Estimates, from a fitted model

Columns: ML-estimated energy gap [eV]; ML-estimated volume per atom [Å³]
KRbP2Se8: 2.29 29.7
RuS$_{0.1}$Se$_{1.9}$: 0.91 17.26
CoTa1.48Nb0.52O6: 2.81 11.38
KAg$_2$PO$_4$: 3.16 14.43
K$_{1.92}$Na$_{0.08}$Hg$_6$S$_7$: 1.69 25.7
Te0.13PbSe0.87: 0.19 29.3
Ru0.8Re0.2O2: 0.48 10.53
KYb$_3$P$_2$S$_{10}$: 2.10 23.0
Ga1.5Cu1.08S1.92: 1.89 18.41
Dy3Y2InS9: 2.06 22.2
Sr$_8$Y$_3$ScAl$_6$O$_{23}$: 6.21 13.96
Sm2Se0.04Ti1.96O7: 3.50 12.13
Y(InS$_2$)$_3$: 1.27 22.1
CsSe2: 1.61 37.4
ZnI1.8Cl0.2O6: 4.05 15.10
YH$_6$N$_2$Cl$_3$: 5.64 13.73